formula  space group  system  functional  remark  result
amorphous P0.7Sc0.3O1.6N0.4 on InAs  -  -  ML-r2SCAN with hybrid band edges  a learned potential made the glass; this method failed a lab check  CBO (P0.7Sc0.3O1.6N0.4 relative to InAs) 4.62 eV
WPd2Te3  P21/m  -  ML-r2SCAN+rVV10  -  ΔEf -0.19 eV atom⁻¹
4H-SiC with a Si0.8Sc0.2O1.9 overlayer  -  -  ML-r2SCAN with hybrid band edges  a learned potential made the glass; this method failed a lab check  CBO (Si0.8Sc0.2O1.9 relative to 4H-SiC) 2.65 eV
interface of NaTaO3 with CaSn0.75Hf0.25O3 (substrate: Ba0.5Sr0.5Zr0.75Sn0.25O3(001))  -  -  an ML model of a dielectric-dependent hybrid + SOC  this method failed a lab check  barrier height for holes going from NaTaO3 to CaHf0.25Sn0.75O3 0.65 eV
ML WSe2/Ag(111) interface  -  -  ML-r2SCAN+rVV10 with HSE06 band edges  this method failed a lab check  φBn 0.53 eV
CdBe3Se4  P3m1  -  ML-HSE06  -  ΔEf -0.81 eV atom⁻¹
In0.25Ga0.75As0.625Sb0.375/InAs0.75P0.25 on InP(001)  -  -  ML-HSE06 + SOC  this method failed a lab check  barrier height for holes going from In0.25Ga0.75As0.625Sb0.375 to InAs0.75P0.25 0.36 eV
GaAs with an In0.9Er0.1O1.5 overlayer  -  -  ML-r2SCAN with hybrid band edges  a learned potential made the glass; this method failed a lab check; 4f levels left out  CBO (In0.9Er0.1O1.5 relative to GaAs) -1.15 eV
a-Sc2O3-P2O5-Al2O3 (24 mol% P2O5 and 17 mol% Al2O3, balance Sc2O3)  -  -  ML-r2SCAN+rVV10  a learned potential made the glass  mass density ρm 3.37 g/cm^3
CaTa7Si10  Immm  (110)-oriented surface  ML-r2SCAN  -  surface energy 1.82 J/m²
interface of AlP0.125As0.875 with Ga0.8125Al0.1875As (substrate: GaAs(001))  -  -  ML-HSE06 + SOC  this method failed a lab check  barrier height for electrons going from AlAs0.875P0.125 to Al0.1875Ga0.8125As 0.09 eV
β-Al0.25Ga1.75O3/β-In0.5Ga1.5O3 on β-In0.25Ga1.75O3(001)  -  -  an ML model of a dielectric-dependent hybrid + SOC  this method failed a lab check  barrier height for electrons going from β-Al0.25Ga1.75O3 to β-In0.5Ga1.5O3 -0.41 eV
BaSn  Cmcm  -  ML-r2SCAN  -  intrinsic resistivity at 300 K 65 uOhm cm
TiMoS4  P-6m2  S on Ti's site  ML-DD-RSH-CAM  further charges may be stable  (0/-) level relative to the valence band maximum 0.64 eV
interface of Ga0.625Al0.375As with InP0.875As0.125 (substrate: GaAs(001))  -  -  ML-HSE06 + SOC  this method failed a lab check  barrier height for holes going from Al0.375Ga0.625As to InAs0.125P0.875 -0.01 eV
interface of LaScO3 with K0.5Ag0.5Ta0.25Nb0.75O3 (substrate: LSAT(001))  -  -  an ML model of a dielectric-dependent hybrid + SOC  this method failed a lab check  barrier height for holes going from LaScO3 to K0.5Ag0.5Ta0.25Nb0.75O3 -0.41 eV
ScH2/Si(001), with Bi segregated at the interface  -  -  ML-r2SCAN with HSE06 band edges  this method failed a lab check  φBn 0.14 eV
Sc6CuRuBr11F2  Pmm2  -  ML-HSE06  -  predicted bandgap energy 1.24 eV
Na2CeS3  C2/m  -  ML-r2SCAN  -  static εr 15.2
Sb2Se2S  R3m  -  ML-r2SCAN and r2SCAN+rVV10  -  static εr 184
Cd2Ge3O8  P4332  -  ML-r2SCAN  -  ΔEf -1.67 eV atom⁻¹
amorphous SiO2/HfO2 with a dipole layer of Al oxide  -  -  ML-r2SCAN  a learned potential made the glass; this method failed a lab check; the HfO2 is largely crystalline  ΔVT 0.200 V
Ca3RuO6  R-3  -  ML-HSE06  -  predicted bandgap energy 0.40 eV
Cu2Sb/Si(111), with Ge segregated at the interface  -  -  ML-r2SCAN with HSE06 band edges  this method failed a lab check  φBn 0.51 eV
a-Ga2O3-Ta2O5 (47 mol% Ta2O5, balance Ga2O3)  -  -  ML-r2SCAN with HSE06's shift  a learned potential made the glass; this method failed a lab check  predicted E_Tauc 4.83 eV
AgInSnTe4  I-4  -  ML-r2SCAN and r2SCAN+rVV10  -  static εr 13.3
ML GaS/NiSi2(110) interface  -  -  ML-r2SCAN+rVV10  -  unrelaxed work of adhesion 0.31 J/m²
NbMnB3  Cmcm  -  ML-r2SCAN  -  direction-averaged coefficient of linear thermal expansion (CLTE) at 300 K 6.2 ppm/°C
InAl2Sb3  Cc  native Sb interstitial  ML-r2SCAN+rVV10 with HSE06 band edges  further charges may be stable  (0/-) level relative to the valence band maximum 0.73 eV
interface of InP with Al0.5In0.5As (substrate: InAs0.1875P0.5Sb0.3125(001))  -  -  ML-HSE06 + SOC  this method failed a lab check  barrier height for electrons going from InP to In0.5Al0.5As 0.18 eV
CoAl on AlSb(110)  -  -  ML-r2SCAN  -  interfacial energy per unit area (γ_int) 1.27 J/m²
Ti4PdSi  P4/mcc  -  ML-PBEsol  -  intrinsic resistivity at 300 K 114 uOhm cm